Estimates, from a fitted model

# ML-estimated bulk modulus [GPa]; ML-estimated Young's modulus [GPa]; ML-estimated volume per atom [Å³]; ML-estimated Debye temperature [K]; ML-estimated temperature of fusion [kelvin]
Ga8B5: 110 153 12.9 409 810
MgS2: 68 97 18.7 452 1300
NdSi3BO9: 117 152 12.1 567 1600
TiOS (space group R3m): 100 112 15.0 432 1500
Mg0.37Fe0.63O: 156 185 9.9 585 1800
Ge0.02Sn0.98S: 34.5 48.4 24 221 1100
Ba0.42Ni4Sb10.04Sn1.96: 79 107 23 254 1000
TiZn1.38Ga1.62: 105 181 15.4 419 1300
CsRb4PbBr7: 11.1 15.1 40 117 810
GdPd3B0.4356C0.0044: 146 129 16.0 251 1600
Rb2MnF3.25Cl0.75: 40.9 46.5 19.5 280 1100
K4MnF6: 40.3 47.6 17.4 340 1000
Sr3Ga6FeAs8: 58 81 23 268 1300
O7Tb2Zr2: 170 231 13.2 521 2500
YHO2: 103 130 11.1 473 1600
Ru2FeSi: 260 288 12.7 433 1800
Er2Si4P6C: 76 126 18.6 414 1600
Mn(ClO3)2: 15.0 26.3 15.4 242 400
SrMg2Bi2 (space group P-3m1): 36.3 58 32 224 1200
Fe1.3Cr0.7O3: 184 208 10.3 590 1900
YAlS3: 59 76 22 335 1400
Zn3Pt2Au4C8N10: 26.8 33.2 18.2 185 700
C3F: 17.5 25.8 11.5 340 730
Cd22Ni: 56 56 21 190 610
AgBr3Cl2: 14.6 14.7 29 125 340
La6S4ClN3: 68 83 23 265 1800
VCo2: 214 239 11.6 463 1500
Sc0.7Zr0.4F3.3: 63 99 16.5 411 1500
Ti5P3: 154 206 14.8 476 2200
Co2TeO4: 92 106 12.5 372 1300
CuMoO3: 135 124 11.2 405 1300
Si3P4: 69 110 19.0 494 1400